Estimated by a model fitted to DFT

Y at a site normally held by Ce next to a single Ta atom replacing Ce in ceria (CeO2) (Fm-3m) was studied in ML-HSE06, where its binding energy of the pair in charge state +2 equals 0.46 eV.
The nearest-neighbour configuration of N at an interstitial site and interstitial Ga in hexagonal GaN was studied in surrogate HSE06, where its energy lowering upon pairing, Ga_i(+1) + N_i(-1) → Ga_i–N_i(0) equals 2.43 eV.
The nearest-neighbour pair of Sr occupying one Ga site and the La-on-Ga substitution in β-Ga2O3 was studied in ML-HSE06, where its binding energy (positive if they attract) (La_Ga(0) + Sr_Ga(-1) → La_Ga–Sr_Ga(-1)) equals 0.12 eV.
Within ML-estimated HSE06, Cd on Sn's site next to Sb on Sn's site in rutile SnO2 is found to have a binding energy for E_F pinned at mid-gap of 1 eV.
Within ML-HSE06, Al on Hf's site next to Ca on Zr's site in HfZrO4 (Pc) (an ordered alloy) is found to have a binding energy (attraction positive) for Al_Hf(0) + Ca_Zr(0) → Al_Hf–Ca_Zr(0) of 1.19 eV.
Within ML-estimated HSE06, As on Hf's site next to interstitial O in HfO2 (Pca21) is found to have a binding energy (positive if they attract) (As_Hf(-3) + O_i(-2) → As_Hf–O_i(-5)) of -0.06 eV.
Within ML-predicted HSE06, Sn at the Si position neighboring vanadium in an interstitial position in zincblende SiGe (alloy with ordered site occupancy) is found to have a pairing energy for Sn$_{\mathrm{Si}}^{0}$ + vanadium$_{\mathrm{i}}^{0}$ ⇌ (Sn$_{\mathrm{Si}}$–vanadium$_{\mathrm{i}}$)$^{0}$ (> 0 is attractive) of 0.16 eV.
A complex of Ga replacing a P atom and Te replacing a P atom in zinc-blende InP (F-43m) was studied in ML-predicted HSE06, where its binding energy (Fermi level at mid-gap) equals 0.25 eV.
Within ML-estimated HSE06, a complex of As substituting for C and a C atom at an interstitial site in 4H-SiC is found to have a stabilization energy of the pair in As_C(+1) + C_i(0) → As_C–C_i(+1) of 0.08 eV.
A Fe atom occupying a W site paired with a La atom occupying a W site in 2H-WS2 (P63/mmc) was studied in ML-predicted HSE06, where its defect-pair binding energy for Fe_W(0) + La_W(-2) → Fe_W–La_W(-2) equals 0.27 eV.
A complex of substitutional phosphorus on the titanium sublattice and tungsten in place of one titanium atom in anatase TiO2 (I41/amd) was studied in estimated HSE06, where its binding energy at E_F = the conduction band's bottom equals 0.09 eV.
Within ML-predicted HSE06, the Sc_Ga-O_i pair in InGaZnO4 (P2/m) (an ordered alloy) is found to have an equilibrium binding energy at the conduction band's bottom of 0.56 eV.
Within ML-predicted HSE06, tin replacing a silicon atom beside silver replacing a silicon atom in β-Si3N4 is found to have a pair binding energy at total charge -2 of 0.1 eV.
Within surrogate HSE06, Ga occupying one Zn site adjacent to one Cl atom in place of a host Se atom in cubic ZnSe is found to have an equilibrium binding energy at the valence band's top of -0.38 eV.
Within ML-estimated HSE06, S in place of one N atom paired with a Li_i interstitial in wurtzite AlN is found to have a binding energy of the pair in charge state 0 of 1.13 eV.
Within ML-HSE06, interstitial fluorine beside titanium at a calcium site in CaF2 (Fm-3m) is found to have a binding energy (positive if they attract) (Fermi level at mid-gap) of 1.09 eV.